These notes report only estimates from a machine-learned model of what the named methods would give, not calculations or measurements. Some random noise has been added.

For a system consisting of a V_Zn-Ti_Zn pair in ZnO (zinc oxide), the ML-predicted DFT-HSE06 pairing energy for neutral defects (energy cost of separating the pair) is about 3.8 eV.
At the ML-predicted DFT-HSE06 level, the binding energy (positive if they attract) (between neutral defects) for the complex formed by the vanadium interstitial and the carbon interstitial in hafnon (HfO4Si) is 4.5 eV.
In the ML-predicted DFT-HSE06 description of Bi on F's site next to Zr on Ca's site in CaF2 (Fm-3m), the binding energy (positive if they attract) (between neutral defects) is 3.5 eV.
Evaluating the binding energy of the complex for neutral defects (energy cost of separating the pair) for the H–Cu complex (HO–CuY) in cubic yttrium oxide (Ia-3, no. 206) with ML-predicted DFT-HSE06 gives about 1.8 eV.
The ML-predicted DFT-HSE06 value of the pair binding energy (neutral pair from neutral constituents, isolated defects minus complex) for a C_i-Zn_i pair in monoclinic Ga2O3 is 1.2 eV.
With exchange and correlation described by ML-predicted DFT-HSE06, the pairing energy (neutral pair from neutral constituents, energy released on pairing) for the (Cl_O + Ag_i) complex in cubic yttrium sesquioxide is -0.1 eV.
